Approximate values from a learned model for real and hypothetical materials

ML-r2SCAN run on Ru impurity in Mo at T = 800 K finished: grain boundary segregation free energy = -0.9 eV
ML-r2SCAN run on O impurity in Ni at T = 800 K finished: grain boundary segregation free energy = -1.3 eV
ML-r2SCAN run on O in W at 800 K finished: grain boundary segregation free energy = -3.1 eV
ML-r2SCAN run on Ge impurity in Cu at T = 900 K finished: grain boundary segregation free energy = -0.4 eV
ML-r2SCAN run on Sb in Ru at 750 K finished: grain boundary segregation free energy = -0.8 eV
ML-r2SCAN run on Mg impurity in Cu at T = 900 K finished: grain boundary segregation free energy = -0.4 eV
ML-r2SCAN run on Sb impurity in Mo at T = 650 K finished: grain boundary segregation free energy = -1.1 eV
ML-r2SCAN run on Ba in Cu at 750 K finished: grain boundary segregation free energy = -2.3 eV
ML-r2SCAN run on Ca impurity in Ti at T = 600 K finished: grain boundary segregation free energy = -0.3 eV
ML-r2SCAN run on Nb impurity in W at T = 550 K finished: grain boundary segregation free energy = -0.3 eV
ML-r2SCAN run on I impurity in Ag at T = 400 K finished: grain boundary segregation free energy = -0.7 eV
ML-r2SCAN run on Sc impurity in Cu at T = 800 K finished: grain boundary segregation free energy = -0.8 eV
ML-r2SCAN run on Ge impurity in Ni at T = 600 K finished: grain boundary segregation free energy = -0.4 eV
ML-r2SCAN run on Rh impurity in Pd at T = 850 K finished: grain boundary segregation free energy = -0.1 eV
ML-r2SCAN run on S in hcp Co at 900 K finished: grain boundary segregation free energy = -0.9 eV
ML-r2SCAN run on Se in Ta at 800 K finished: grain boundary segregation free energy = -1.7 eV
ML-r2SCAN run on W impurity in Pt at T = 400 K finished: grain boundary segregation free energy = -0.1 eV
ML-r2SCAN run on Mo in hcp Co at 600 K finished: grain boundary segregation free energy = -0.3 eV
ML-r2SCAN run on Cr impurity in Cu at T = 450 K finished: grain boundary segregation free energy = -0.3 eV
ML-r2SCAN run on Mg impurity in Pt at T = 600 K finished: grain boundary segregation free energy = 0.0 eV
ML-r2SCAN run on C in Al at 700 K finished: grain boundary segregation free energy = -0.5 eV
ML-r2SCAN run on manganese in hexagonal close-packed cobalt at 400 K finished: grain boundary segregation free energy = -0.2 eV
ML-r2SCAN run on Tl in Ru at 550 K finished: grain boundary segregation free energy = -1.0 eV
ML-r2SCAN run on Te impurity in Cu at T = 700 K finished: grain boundary segregation free energy = -0.9 eV
ML-r2SCAN run on Ti impurity in Cu at T = 500 K finished: grain boundary segregation free energy = -0.5 eV
ML-r2SCAN run on Na impurity in Al at T = 750 K finished: grain boundary segregation free energy = -0.8 eV
ML-r2SCAN run on I impurity in Cu at T = 750 K finished: grain boundary segregation free energy = -1.3 eV
ML-r2SCAN run on Zn impurity in Ni at T = 800 K finished: grain boundary segregation free energy = -0.2 eV
ML-r2SCAN run on Hf in Ni at 700 K finished: grain boundary segregation free energy = -0.9 eV
ML-r2SCAN run on Pd impurity in W at T = 550 K finished: grain boundary segregation free energy = -1.5 eV
ML-r2SCAN run on O impurity in Ni at T = 550 K finished: grain boundary segregation free energy = -1.3 eV
ML-r2SCAN run on Cr impurity in Ta at T = 500 K finished: grain boundary segregation free energy = -0.6 eV